{"formula": "KNa2Pb3Mg3In3S12", "sg": "I222", "xc": "ML-DFT (r2SCAN)", "high-frequency dielectric constant": 6.3}
{"formula": "BaCO₃", "sg": "Pnma", "xc": "ML-DFT (r2SCAN)", "high-frequency dielectric constant": 2.7}
{"formula": "SrZnCuO3", "sg": "C2/m", "xc": "ML-r²SCAN and HSE06", "high-frequency dielectric constant": 4.3}
{"formula": "CaMnCo2O6", "sg": "P42mc", "xc": "ML-r²SCAN+U and HSE06", "high-frequency dielectric constant": 6.9}
{"formula": "ordered Li₀.₅Na₀.₅VO₂F₂", "sg": "P2/c", "xc": "ML-hybrid DFT (HSE06)", "high-frequency dielectric constant": 3.1}
{"formula": "Mg3Si9Ge36C", "sg": "R3m", "xc": "ML-DFT (r2SCAN)", "high-frequency dielectric constant": 15}
{"formula": "NaAsF₆", "sg": "Fm3̄m", "xc": "ML-hybrid DFT (HSE06)", "high-frequency dielectric constant": 1.9}
{"formula": "LiAlCl4", "sg": "Pna21", "xc": "ML-hybrid DFT (HSE06)", "high-frequency dielectric constant": 2.5}
{"formula": "Ag₂PtF₆ (silver platinum fluoride)", "sg": "R3̄", "xc": "ML-hybrid DFT (HSE06)", "high-frequency dielectric constant": 2.9}
{"formula": "TlAlS₂ (thallium aluminum sulfide)", "sg": "I4/mcm", "xc": "ML-DFT (r2SCAN)", "high-frequency dielectric constant": 6.6}
{"formula": "Sr3Fe2O4Cl2", "sg": "I4/mmm", "xc": "ML-r²SCAN+U and HSE06", "high-frequency dielectric constant": 3.9}
{"formula": "TlSi₃NiO₇", "sg": "P1̄", "xc": "ML-r²SCAN+U and HSE06", "high-frequency dielectric constant": 2.9}
{"formula": "SrTi₄N₆ (strontium titanium nitride)", "sg": "Cmcm", "xc": "ML-DFT (r2SCAN)", "r2SCAN electronic dielectric constant": 13}
{"formula": "Y₂UPuO₈ (yttrium uranium plutonium oxide)", "sg": "Pmmm", "xc": "ML-r²SCANh", "high-frequency dielectric constant": 5.2}
{"formula": "NaLi3Be2F8", "sg": "Pmma", "xc": "ML-hybrid DFT (HSE06)", "high-frequency dielectric constant": 1.9}
{"formula": "Mn₂Al₂Bi₆S₇O₇", "sg": "P1", "xc": "ML-r²SCAN and HSE06", "high-frequency dielectric constant": 6.9}
{"formula": "Sr₂Ga₂Te₅ (strontium gallium telluride)", "sg": "Pna2₁", "xc": "ML-hybrid DFT (HSE06)", "high-frequency dielectric constant": 7.5}
{"formula": "SrHf₂O₅ (strontium hafnium oxide)", "sg": "Pbam", "xc": "ML-DFT (r2SCAN)", "r2SCAN electronic dielectric constant": 4.0}
{"formula": "ScTlFeTe₂S₂", "sg": "P1", "xc": "ML-r²SCAN and r²SCAN+rVV10", "high-frequency dielectric constant": 11}
{"formula": "KCuCl4", "sg": "I4/mcm", "xc": "ML-hybrid DFT (HSE06)", "high-frequency dielectric constant": 3.4}
{"formula": "Th₂Sc₂O₇ (thorium scandium oxide)", "sg": "Fd3̄m", "xc": "ML-PBEsol+U", "high-frequency dielectric constant": 5.0}
{"formula": "ZrSc₂AlBiPb₂O₁₁", "sg": "P2₁/c", "xc": "ML-PBE0", "high-frequency dielectric constant": 5.1}
{"formula": "Y₆Hf₂Zn₃GeO₁₈", "sg": "C2", "xc": "ML-hybrid DFT (HSE06)", "high-frequency dielectric constant": 3.8}
{"formula": "Au2HfI6", "sg": "P-1", "xc": "ML-DFT (r2SCAN)", "r2SCAN electronic dielectric constant": 5.4}
{"formula": "Ba₃Sc₂O₆ (barium scandium oxide)", "sg": "P321", "xc": "ML-hybrid DFT (HSE06)", "high-frequency dielectric constant": 3.7}
{"formula": "CrGa₁₀CuO₁₉ (chromium gallium copper oxide)", "sg": "Pnn2", "xc": "ML-DFT (r2SCAN)", "high-frequency dielectric constant": 4.4}
{"formula": "K₂MgCoF₆ (potassium magnesium cobalt fluoride)", "sg": "P4/mmm", "xc": "ML-r²SCAN+U and HSE06", "high-frequency dielectric constant": 2.1}
{"formula": "CsSmHgS3", "sg": "Cmcm", "xc": "ML-r²SCAN and r²SCAN+rVV10", "high-frequency dielectric constant": 5.0}
{"formula": "Ba2Sr2BeO5", "sg": "I-42m", "xc": "ML-DFT (r2SCAN)", "high-frequency dielectric constant": 3.7}
{"formula": "ZnTiO₃ (zinc titanium oxide)", "sg": "R3c", "xc": "ML-HSE06, on the structure from r²SCAN", "high-frequency dielectric constant": 5.0}
{"formula": "Ba3Ca9Hf7Si7O40", "sg": "C2/c", "xc": "ML-r²SCANh", "high-frequency dielectric constant": 3.3}
{"formula": "Li₃TaO₄ (lithium tantalum oxide)", "sg": "I4̄2m", "xc": "ML-DFT (r2SCAN)", "r2SCAN electronic dielectric constant": 3.0}